Formula	Method	Result
cubic germanium telluride (100)/rhombohedral strontium nitride iodide (0001) heterojunction, coincidence cell 2	ML-r2SCAN+rVV10 with HSE06 band edges	ΔE$_{v}$ (GeTe relative to Sr$_{2}$NI) 1.8 eV
orthorhombic ruthenium diphosphide (101)/trigonal tellurium(10$\bar{1}$0) heterojunction	ML-r2SCAN+rVV10 with HSE06 band edges	ΔE$_{v}$ (RuP$_{2}$ relative to Te) -0.6 eV